Estimates, from a fitted model

For each compound: ML-estimated highest phonon frequency [cm⁻¹]; ML-estimated T_m [kelvin]; ML-estimated enthalpy of formation [eV/atom]
YbK2Br5: 200 920 -2.08
Sc2NiO4: 690 2400 -3.12
cubic Nb3Ge3N (Fd-3m, no. 227): 530 1800 -0.63
As0.51Sb1.49O3: 780 810 -1.44
FeBrO: 610 1000 -1.25
Na4CdP2: 340 1000 -0.44
MoO4Sn (P213): 870 1300 -1.91
CIO: 1900 450 -0.39
B0.01Al0.99As: 410 1900 -0.57
Ba4KAuO6: 570 1700 -2.30
Cs4SiS4: 570 1000 -1.42
Cd3In8S3Se12: 310 1200 -0.69
monoclinic K8HfW6O24 (P21/c, no. 14): 990 1200 -2.44
Cu3HfZr2O9: 760 2000 -2.57
Ba4TiN4: 670 1400 -1.06
Gd2InGe3: 220 1400 -0.69